Task: estimate the ML-r²SCAN result for the (100) surface of ScPtZn2 (space group Pmmn).
Answer: work function 4.1 eV

Task: estimate the ML-r²SCAN result for SrLa$_{2}$Sn$_{2}$(311) (space group P4/mbm, no. 127).
Answer: work function 3.1 eV

Q: What does ML-r²SCAN give for MgRh$_{2}$B$_{2}$(010) (space group Fddd, no. 70)?
A: The work function is 4.7 eV.

Task: estimate the ML-r²SCAN result for Cr$_{3}$InPo$_{2}$Sb$_{2}$S$_{7}$(0001) (space group P$\bar{3}$1m, no. 162).
Answer: work function 4.9 eV

Q: What does ML-r²SCAN give for Mg$_{3}$Mn$_{9}$Co$_{13}$Pt$_{7}$(001) (space group P2/m, no. 10)?
A: The work function is 4.1 eV.

Task: estimate the ML-r²SCAN result for the (113) surface of HfNi4Be2Si2 (space group P4/mmm).
Answer: work function 4.6 eV

Task: estimate the ML-r²SCAN result for Te$_{3}$Cu$_{2}$Si$_{4}$(0001) (space group P$\bar{3}$m1, no. 164).
Answer: work function 4.4 eV

Q: What does ML-r²SCAN give for Ba$_{5}$Al$_{13}$Si$_{2}$(42$\bar{1}$) (space group C2/m, no. 12)?
A: The work function is 3.2 eV.

Q: What does ML-r²SCAN give for Sc$_{2}$Au$_{3}$Ga$_{5}$(010) (space group Ibam, no. 72)?
A: The work function is 4.4 eV.

Q: What does ML-r²SCAN give for Hf$_{3}$Ge(210) (space group P4$_{2}$/n, no. 86)?
A: The work function is 3.8 eV.

Task: estimate the ML-r²SCAN result for the (0001) surface of MnNi3 (space group P63/mmc).
Answer: work function 4.8 eV

Q: What does ML-r²SCAN give for LaAgGa(051) (space group Imm2, no. 44)?
A: The work function is 3.1 eV.

Task: estimate the ML-r2SCAN+rVV10 result for Ra$_{5}$N$_{9}$(100) (space group Fdd2, no. 43).
Answer: work function 2.1 eV

Q: What does ML-r²SCAN give for Ru$_{6}$S(11$\bar{2}$4) (space group P$\bar{3}$1c, no. 163)?
A: The work function is 4.7 eV.

Q: What does ML-r²SCAN give for HfZrRuIr(100) (space group F$\bar{4}$3m, no. 216)?
A: The work function is 3.9 eV.

Q: What does ML-r²SCAN give for Ta$_{2}$Pb(100) (space group P4/nmm, no. 129)?
A: The work function is 4.0 eV.

Q: What does ML-r²SCAN give for Cu$_{2}$Sb$_{3}$(02$\bar{2}$1) (space group R$\bar{3}$c, no. 167)?
A: The work function is 4.5 eV.

Q: What does ML-r²SCAN give for the (001) surface of PrAu2Si2 (space group P4/nmm)?
A: The work function is 4.5 eV.

Task: estimate the ML-r²SCAN result for Ti$_{3}$B$_{2}$(310) (space group P4/mbm, no. 127).
Answer: work function 3.8 eV

Q: What does ML-r2SCAN+rVV10 give for Li$_{6}$BiS$_{2}$(01$\bar{1}$1) (space group P$\bar{3}$m1, no. 164)?
A: The work function is 3.0 eV.

Task: estimate the ML-r2SCAN+rVV10 result for Ge$_{3}$AsTe$_{4}$(100) (space group Imm2, no. 44).
Answer: work function 4.5 eV

Task: estimate the ML-PBEsol result for ordered Cs$_{0.6}$Li$_{0.4}$AcTh$_{2}$Te$_{4}$(11$\bar{2}$1) (space group P$\bar{6}$, no. 174).
Answer: work function 3.0 eV

Q: What does ML-r2SCAN+rVV10 give for Y$_{10}$Ge$_{3}$Te$_{4}$OsRh$_{2}$(211) (space group Fm$\bar{3}$m, no. 225)?
A: The work function is 3.3 eV.

Q: What does ML-r²SCAN give for ThGe$_{3}$(10$\bar{1}$1) (space group P6$_{3}$/mmc, no. 194)?
A: The work function is 4.3 eV.